Estimates from a network trained on simulations for real and hypothetical materials:

* BaMo₂O₁₆Bi₄ (space group P2₁/c, No. 14): ML-r2SCAN+U predicted band gap 1.85 eV
* CaHBr (space group P4/nmm): ML-r2SCAN meta-GGA predicted band gap 4.29 eV
* La₉ZnNi₅As₁₆ (lanthanum zinc nickel arsenide) (space group P4/mmm, No. 123): ML-r2SCAN+rVV10 predicted band gap 0.00 eV
* Ta₃Be₂Re₂W₃ intermetallic (space group P4̄3m, No. 215): ML-r2SCAN meta-GGA predicted band gap 0.00 eV